{"formula": "ZnSe1−xTex (x = 0.1875)/Ge grown on GaAs(110)", "xc": "ML-HSE06 + SOC", "remark": "this method failed a lab check", "conduction-band offset (Ge minus ZnSe0.8125Te0.1875) [eV]": -0.14}
{"formula": "InxAl1−xSb (x = 0.1875)/CdS grown on InP(110)", "xc": "ML-HSE06 + SOC", "remark": "this method failed a lab check", "conduction-band offset (CdS minus In0.1875Al0.8125Sb) [eV]": -0.74}
{"formula": "In0.125Al0.3125Ga0.5625As/Ge grown on GaAs(001)", "xc": "ML-HSE06 + SOC", "remark": "this method failed a lab check", "conduction-band offset (Ge minus In0.125Al0.3125Ga0.5625As) [eV]": -0.14}
{"formula": "InP/InxGa1−xP (x = 0.8125) grown on GaSb(001)", "xc": "ML-HSE06 + SOC", "remark": "this method failed a lab check", "conduction-band offset (In0.8125Ga0.1875P minus InP) [eV]": 0.01}
{"formula": "InxGa1−xAs (x = 0.125)/In0.25Al0.75As0.25Sb0.75 grown on InP(001)", "xc": "ML-HSE06 + SOC", "remark": "this method failed a lab check", "conduction-band offset (In0.25Al0.75As0.25Sb0.75 minus In0.125Ga0.875As) [eV]": 0.78}
{"formula": "Al0.5625Ga0.4375As/GaAs0.875Sb0.125 on GaAs(110)", "xc": "ML-HSE06 + SOC", "remark": "this method failed a lab check", "conduction-band offset (GaAs0.875Sb0.125 minus Al0.5625Ga0.4375As) [eV]": -0.33}
{"formula": "GaAs/Ge1−xSnx (x = 0.125) grown on Si0.5Ge0.5(110)", "xc": "ML-HSE06 + SOC", "remark": "this method failed a lab check", "conduction-band offset (Ge0.875Sn0.125 minus GaAs) [eV]": -0.37}
{"formula": "In0.4375Ga0.5625P/In0.25Al0.1875Ga0.5625As0.125Sb0.875 on GaSb(001)", "xc": "ML-HSE06 + SOC", "remark": "this method failed a lab check", "conduction-band offset (In0.25Al0.1875Ga0.5625As0.125Sb0.875 minus In0.4375Ga0.5625P) [eV]": 0.45}